Task: estimate the ML-r2SCAN meta-GGA result for a neutral barium vacancy in Ba3AsN in Pnma, No. 62 (Ba-rich growth conditions).
Answer: defect formation energy (no ionic relaxation) 4.30 eV

Q: What does ML-r2SCAN meta-GGA give for Ta2Ir5Ge in Pbam?
A: The electronic density of states at the Fermi level N(EF) is 0.484 per eV per atom.

Q: What does ML-r2SCAN meta-GGA give for Cr2Fe3Zn in P4/mmm?
A: The product of electrical resistivity ρ and carrier mean free path λ is 16.0 ×10⁻¹⁶ Ω m².

Task: estimate the ML-r2SCAN meta-GGA result for Co3Ga3S8 in R-3m, No. 166.
Answer: largest atom-resolved magnetic moment 1.63 Bohr magnetons

Task: estimate the ML-r2SCAN meta-GGA result for Ca2Y11Al19Ag3 in Pmn2_1, No. 31.
Answer: imaginary part of the interband dielectric function at 3 eV 14.1

Q: What does ML-r²SCAN+SOC give for Ba3Ra3HfZr4TiO18 in P-3m1, No. 164?
A: The coefficient α of the SOC-induced valence-band spin splitting is 0.0000 eV Å.

Task: estimate the ML-r²SCAN+U result for BaRaMnFeO4 in P2_12_12_1, No. 19.
Answer: mh* (DOS) 8.7 m_e

Q: What does ML-r2SCAN meta-GGA give for Cu5ZnSi in P4/mmm, No. 123?
A: The elastic stiffness C33 is 171 GPa.

Task: estimate the ML-r2SCAN meta-GGA result for CaCoSb in F-43m, No. 216.
Answer: Fermi-level DOS including spin-orbit effects 0.638 per eV per atom

Task: estimate the ML-r2SCAN meta-GGA result for Sc5TiZn4AgPd4 in P4mm.
Answer: elastic stiffness C44 57.1 GPa

Q: What does ML-r²SCAN+rVV10 give for Rh(001) on CoSi(001) (FeSi structure) (remark: this method failed a lab check)?
A: The adhesion energy Wad (capped at twice the metal's surface energy) is 4.72 J m-2.

Task: estimate the ML-r²SCAN+rVV10 result for W4MnTe7 in P-3m1, No. 164.
Answer: reflectivity at 633 nm 40.5 %